Values estimated by a neural network for real and hypothetical materials (not calculations):

Ba2Au3AlP4 (space group P-4m2) | ML-r2SCAN | lowest plasma frequency: 1.20 eV
antiperovskite Sr3PN (space group Pm-3m) | ML-r2SCAN+SOC | conduction spin splitting coefficient α: 0.0000 eV Å
Fr2NpBr2Cl4 (space group I4/mmm) | ML-r2SCAN+rVV10 | formation energy with spin-orbit coupling: -2.21 eV/atom
CaRuRhSi2 (space group I-4m2) | ML-r2SCAN | mean sound speed: 4.03 km/s
Cs4Ni3O6 (space group P-1) | ML-r2SCAN+U shifted to the HSE06 gap | birefringence at 589 nm: 0.65
Sc6Ti3Sn10Pd5 (space group P3m1) | ML-r2SCAN | rms Fermi velocity: 2.74 ×10⁵ m/s
Nb6GaIr (space group C2/m) | ML-r2SCAN | hydrostatic bulk modulus: 200 GPa
Ag10Ir5Au5I12F18 (space group C2/m) | ML-r2SCAN | electron polaron mass: 1.67 m_e
PbZnSnF6 (space group P3) | ML-r2SCAN | highest phonon frequency: 478 cm-1
K2CeCdS4 (space group P2/m) | ML-r2SCAN+SOC | r2SCAN gap with the coupling: 0.92 eV
Al4V2O9 (space group P-3c1) | ML-r2SCAN+U | distance to the next valence band of its spin: 0.007 eV
CaInBi2 (space group P4/mmm) | ML-r2SCAN | volume: 29.4 Å³/atom
Sr3CaCo2ScO10 (space group I4mm) | ML-r2SCAN | largest atomic moment: 1.79 μB
Ca2In5S (space group I41/a) | ML-r2SCAN | unscreened plasma energy of free electrons: 3.71 eV
Eu8In3 (space group P-1) | ML-r2SCAN | spin polarisation at Fermi level: 87 %
Ti3Ru4Al (space group I4/mmm) | ML-r2SCAN | highest plasma frequency: 4.41 eV
Zr4O7 (space group P1) | ML-r2SCAN+U | bulk over shear modulus: 2.17
ordered Cd0.25Mg0.75O (space group P3m1) | ML-r2SCAN | universal anisotropy index: 0.57
Cr5Ga2P (space group I4/mcm) | ML-r2SCAN | sunlight absorbed by an opaque piece: 47.4 %
CuPuNZn (space group R-3m) | ML-r2SCAN | interband ε2 (0.5 eV): 46
Ba3Au2Ge7 (space group R-3m) | ML-r2SCAN | mean interband ε2 from 800 to 2500 nm: 41.2
Mg2Sb2O7 (space group Imma) | ML-r2SCAN | elastic constant (C44): 105.2 GPa
ScRh (space group Pnma) | ML-r2SCAN | cohesive energy: 5.68 eV/atom
Pd8O2Cr (space group Pmm2) | ML-r2SCAN | interband ε2 (3 eV): 12.3